Rough figures, taken from calculations and perturbed at random

InGaZnO4 (P2/m), Al on Ga's site next to Sn on Ga's site, an ordered alloy by approximate HSE06 -> charge-neutral pair binding energy -0.5 eV
diamond-cubic Ge, Ga at a site normally held by Ge and interstitial H on neighbouring sites by approximate HSE06 -> binding energy when E_F lies at the conduction band's bottom 0.09 eV
wurtzite GaN, vacancy left by a missing Ga atom and substitutional Si on the Ga site on neighbouring sites by approximate HSE06 -> binding energy for Si_Ga(+1) + v_Ga(0) → Si_Ga–v_Ga(+1) 0.56 eV
Hf0.5Zr0.5O2 in hafnia's polar orthorhombic form, with Hf and Zr in alternate (001) planes, C_O-H_i complex by approximate HSE06 (remark: the host may rearrange around C_O–H_i(+7); C_O–H_i(+7) may not be converged; the host may rearrange around C_O(+6); C_O(+6) may not be converged) -> binding energy of the complex formed via C_O(+6) + H_i(+1) → C_O–H_i(+7) -0.16 eV